Estimates, from a fitted model

For each compound: ML-estimated band gap [eV]; ML-estimated Debye temperature [K]
Y3Ge5N9O (No. 57) | 3.24 517
Cu1.92Zn0.49Cd0.49Ge0.18Si0.85Se4 | 1.83 252
Rb4BeP2 (No. 166) | 1.67 166
GaBS3 | 3.19 324
AgCe0.93Al0.07S2 | 1.89 239
LiNiAsO4 | 4.21 525
NiC2O2N1.6Cl0.4 | 3.43 350
Cs9Bi13S24 | 1.31 164
RbAgSe | 1.41 176
TbKSe2 (No. 166) | 3.02 236
CoFeO3 | 1.49 579
CrGd2I2O11 | 2.87 287
BaZr3Se7 | 1.09 219
K0.94Rb0.06Fe2BiO5 | 1.81 354
EuCo0.05Ni0.95OS | 0.90 276
Sc1.5Y1.5ReO8 (No. 14) | 1.97 475
ErHoO3 | 5.79 401
Eu4Zr3Se14 | 0.84 201
Al0.73In0.27N | 3.87 680
Ca2Al2Si4O13 | 8.18 736
In2Ag5Rh3W6O28 | 2.28 299
Cs2GeBr6 | 2.40 121
Gd0.65Lu0.35O4V | 3.63 395
K2Cd3(HfS4)2 | 2.60 197
Ca2ScNb2AlO10 | 4.04 552
Sr2CuP0.6As1.4O8 | 2.97 367
In0.1Ga0.9Sb | 0.63 260
Cr0.04In1.96HgS4 | 1.76 206
PrCrSe3 | 0.73 270
CuAlSnS4 | 1.46 323
Ni2SiO3.9S0.1 | 4.16 661
Cd0.77Mn0.23S | 2.68 218